Approximate values: calculated results with some random noise added.

If you need the E$_{b}$ (solute–vacancy, positive = attractive) for vanadium migration by the vacancy mechanism in Ru (P63/mmc, hcp, on Ru's site, paired with a vacancy of Ru), approximate DFT-r2SCAN gives about 0.00 eV.
In the case of C on N's site next to Mg on Al's site in wurtzite AlN (P63mc), the complex binding energy (neutral defects, energy cost of separating the pair) from approximate DFT-HSE06 is 1.14 eV.
Next is the a-Al$_{2}$O$_{3}$–NiTi interface (remark: a learned potential made the glass), where approximate DFT-r2SCAN puts the work of separation with slabs frozen at the interface geometry at 2.99 J m-2.
The approximate PBE0 trap level E$_{t}$ − E$_{v}$ (2+/1+) for La on Hf's site next to a vacancy of O in HfO2 (Pca21) is 1.0 eV.
In this work, the three-dimensional diffusion barrier (upper limit) for Pd migration by the interstitial mechanism in GeO2 (P42/mnm, rutile, charge +2) at the approximate DFT-r2SCAN level is about 1.90 eV.
The approximate DFT-HSE06 number for the complex binding energy (E$_{F}$ at midgap, energy cost of separating the pair) of an Al dopant on a Ga site adjacent to a N monovacancy in wurtzite gallium nitride (P6$_{3}$mc) is about -0.30 eV.
Result for a Li dopant on an Al site adjacent to a Mg dopant on an Al site in wurtzite aluminum nitride (P6$_{3}$mc), approximate DFT-HSE06 level, complex binding energy (Li$_{\mathrm{Al}}$[2−] + Mg$_{\mathrm{Al}}$[1−] ⇌ (Li$_{\mathrm{Al}}$–Mg$_{\mathrm{Al}}$)[3−], energy cost of separating the pair): about -0.8 eV.
Here the complex binding energy (Mg$_{\mathrm{Ga}}$[1−] + Zn$_{\mathrm{Ga}}$[1−] + h⁺ ⇌ (Mg$_{\mathrm{Ga}}$–Zn$_{\mathrm{Ga}}$)[1−], energy cost of separating the pair) for Mg on Ga's site next to Zn on Ga's site in zinc-blende GaP (F-43m) is given by approximate DFT-HSE06 as about -0.6 eV.
We report the approximate DFT-HSE06 trap depth E$_{c}$ − E$_{t}$ (0/1−) for a Cl dopant on a S site adjacent to a Ta dopant on a Mo site in 2H-molybdenum disulfide as 0.06 eV.
[approximate dielectric-dependent hybrid with spin–orbit coupling] The conduction band offset E$_{c}$(β-Al$_{0.25}$In$_{0.25}$Ga$_{1.5}$O$_{3}$) − E$_{c}$(β-Al$_{1.5}$Ga$_{0.5}$O$_{3}$) for the β-(Al$_{0.75}$Ga$_{0.25}$)$_{2}$O$_{3}$–β-Al$_{0.25}$In$_{0.25}$Ga$_{1.5}$O$_{3}$ heterointerface, (010) orientation, at the in-plane lattice constant of β-Al$_{0.5}$Ga$_{1.5}$O$_{3}$ is about -1.5 eV.
In the approximate r2SCAN (VASP, on a learned potential's structure, cutoff ev: 450, mesh ang: 32, semicore: True) description of a Σ9(221) grain boundary in Mo with S in hole 1, the mean segregation energy ΔE$_{seg}$ per point defect is about -2.80 eV.
This section concerns a W dopant on a Hf site adjacent to an O monovacancy in monoclinic ordered Hf$_{0.5}$Zr$_{0.5}$O$_{2}$ (Pc, an ordered alloy), whose metastable trap level E$_{t}$ − E$_{v}$ (0/1−) in approximate DFT-HSE06 is about 4.8 eV.
The approximate HSE06 (VASP, unrelaxed) value of the Φ$_{Bn}$ shift for interstitial S in the amorphous film of an a-Ti$_{0.50}$(Si,Ge)0.50/Si$_{0.5}$Ge$_{0.5}$ contact (site 3, 3 Ti, 1 Ge and 3 Si neighbors, sample 10) is 0.0 eV.
